trigonal lanthana (La<sub>2</sub>O<sub>3</sub>) in P3m1 | ML-DFT (r2SCAN) | predicted band gap 4.03 eV
monoclinic Bi2 Eu2 O12 Ti3 in Pc, neutral V<sub>O</sub>, under oxygen-rich conditions | ML-DFT (r2SCAN) | E<sub>form</sub> 1.66 eV
tetragonal In2 Na1 P1 Se2 in I-4m2 | ML-r²SCAN+rVV10 | shear modulus of elasticity 14.0 GPa
YCo2Ge in Pnma, (010) surface | ML-RPBE | H adsorption energy (RPBE) -0.80 eV
Au4In3 in Im-3m | ML-DFT (r2SCAN) | formation energy from the elements -0.15 eV/atom
orthorhombic gallium tantalate (GaTaO<sub>4</sub>) in Pnc2, Li<sub>Ga</sub> | an ML model of the study of a defect (r²SCAN, against HSE06's band edges) (remark: further charges may be stable) | formation energy of the defect with the Fermi level at mid-gap, under growth conditions that favour it 1.06 eV
LaTcSi62 in R3m | ML-hybrid DFT (HSE06) | predicted band gap 0.88 eV
monoclinic Ir5 Sn4 Sr2 in C2/m | ML-DFT (r2SCAN) | intraband plasma frequency 2.98 eV
amorphous SiO<sub>2</sub>/HfO<sub>2</sub> with a mixed-oxide dipole layer (50% Ga, 50% Tl) | ML-DFT (r2SCAN) (remark: a learned potential made the glass; this method failed a lab check; the HfO2 is largely crystalline) | V<sub>th</sub> shift -0.747 V
PrInPd3Pt in F-43m | ML-r²SCAN, quasi-harmonic to first order | r²SCAN orientation-averaged coefficient of linear thermal expansion at 300 K 13.6 ×10⁻⁶ K⁻¹
rhombohedral Ga3 In1 Rh4 Se12 in R3m | ML-DFT (r2SCAN) | ion-clamped dielectric constant (r²SCAN) 12.2
monoclinic Ga3 Ge1 Ni4 in Pm | ML-DFT (PBEsol) | electron-phonon resistivity at 300 K 9.7 micro-ohm cm
orthorhombic Fe1 Na2 O2 in Immm, neutral V<sub>Fe</sub>, under iron-rich conditions | ML-DFT (r2SCAN) | E<sub>form</sub> 1.64 eV
monoclinic Ba1 F6 Rb1 Sc1 in Cm | ML-r²SCAN+U | CBM effective mass 7.8 mₑ
MnCd4Co9O17 in Cmm2 | ML-r²SCAN+U (remark: without LO-TO splitting) | ω<sub>max</sub>(Γ) 672 cm-1
amorphous Ge43In9Se48 | ML-r²SCAN+rVV10 (remark: a learned potential made the glass) | E-modulus 34.6 GPa
amorphous Se27Sb21Te52 | ML-r²SCAN+rVV10 (remark: a learned potential made the glass) | formation energy relative to the pure elements 0.00 eV/atom
RbLiAc2S4 in Cmcm, F on S's site | ML-r²SCAN+rVV10 with HSE06 band edges (remark: further charges may be stable) | (+/0) thermodynamic transition level above the valence band edge 3.04 eV
tetragonal Au2 Ca1 O4 in I4<sub>1</sub>/a, F<sub>O</sub> | ML-DD-RSH-CAM (remark: further charges may be stable) | (+/0) thermodynamic transition level above the valence band edge 2.55 eV
monoclinic Hf5 O12 Si3 in Cc | ML-r²SCAN+U | formation energy from the elements -3.22 eV/atom
rhombohedral As3 P1 S12 Tl12 in R3m | ML-hybrid DFT (HSE06) | predicted band gap 1.72 eV
Os(0001) on CaZrO3(001) (orthorhombic perovskite structure) | ML-r²SCAN+rVV10 (remark: this method failed a lab check) | reversible work per unit area to separate the interface into two free surfaces 1.65 J m-2
Nb12Cu3As in Pmmm | ML-DFT (r2SCAN) | intraband plasma frequency 2.87 eV
double perovskite Sr<sub>2</sub>NiReO<sub>6</sub> | ML-DFT (r2SCAN) | formation energy from the elements -2.35 eV/atom